Estimates, from a fitted model

# ML-estimated bulk modulus [gigapascals]; ML-estimated energy of formation [eV/at.]; ML-estimated linear thermal expansion coefficient [10⁻⁶/K]
Ni$_{11}$P$_8$: 174 -0.51 12.2
Ir$_{0.96}$Pt$_{0.04}$Te$_2$: 86 -0.30 10.8
SbAgO$_2$ (Fm$\bar{3}$m, cubic): 44.5 -1.0 14.7
La$_4$V$_2$MoP$_3$O$_{13}$: 121 -3.0 9.0
Zn11Co1.9Si0.1: 110 -0.12 18.5
Sc$_{0.83}$Zr$_{0.17}$Cl$_{3.4}$: 14.9 -2.3 22.7
CaMgTi$_2$O$_6$: 171 -3.4 11.4
Cr$_2$PdS$_4$: 81 -0.77 10.5
TiSiO4: 173 -3.2 4.9
LiPdNO: 86 -0.70 14.1
GeO: 39.6 -1.4 15.5
Pt$_2$C$_6$: 120 0.41 8.0
KFeH3: 27.7 -0.16 26.1
CsFe$_{1.13}$Sn$_{0.87}$O$_4$ (Pnma, orthorhombic): 62 -1.9 10.8
ZrSb$_2$O$_7$ (Pa$\bar{3}$, cubic): 117 -2.2 -0.2
MnSiRh (P$\bar{6}$2m, hexagonal): 145 -0.64 10.6